Crystal, Space group, Case, Functional, Remark, Result
Mg5Se4S, "Immm, no. 71", Li-on-Mg substitution, ML-r²SCAN with HSE06 band edges, further charges may be stable, (-1/0) CTL above the VBM 0.1 eV
CdSe(0001) contacted by ZrIr3, -, -, ML-r²SCAN with HSE06 band edges, this method failed a lab check, electron Schottky barrier -0.4 eV
amorphous Sb45Al29Ge16Li10 oxide, -, -, ML-DFT-r2SCAN, a learned potential made the glass, static relative permittivity 11
"glassy Ta2O5-TiO2-Bi2O3 (31.4 mol% Ta2O5 and 11.4 mol% Bi2O3, balance TiO2)", -, -, ML-r²SCAN+rVV10, a learned potential made the glass, modulus of elasticity 92 GPa
AlB2-type YSi2(10-11)/tetragonal ThOSe(001) interface, -, -, ML-r²SCAN+rVV10 with HSE06 band edges, this method failed a lab check, electron Schottky barrier -0.2 eV
BRhO3, R3m, (11-20) surface, ML-DFT-r2SCAN, -, ionization energy 6.0 eV
tetragonal Ba2PbO4(110)/trigonal AlPO4(10-10) interface, -, -, ML-r²SCAN+rVV10 with HSE06 band edges, -, hole barrier from the film into the substrate 3.0 eV
trigonal Mg3Nb6O11(0001)/cubic KCl(100) interface, -, -, ML-r²SCAN+rVV10 with HSE06 band edges, -, hole barrier from the film into the substrate 4.7 eV
Co7LuO12, "C2/c, no. 15", -, ML-DFT-r2SCAN, without LO-TO splitting, highest-frequency Γ mode without LO–TO splitting 711 cm^-1
a-Be0.6Hf0.4O1.02N0.25 deposited on GaN, -, -, ML-r²SCAN with hybrid band edges, a learned potential made the glass; this method failed a lab check, "conduction band offset (CBO, the insulator minus the semiconductor) 1.8 eV"
eulytite-type Bi4Ge3O12(110)/orthorhombic SrCaGe(001) interface, -, -, ML-r²SCAN+rVV10 with HSE06 band edges, -, hole barrier from the film into the substrate -3.0 eV
CuAu(101) on GeO2(101) (rutile structure), -, -, ML-r²SCAN+rVV10 with HSE06 band edges, -, electron Schottky barrier 0.6 eV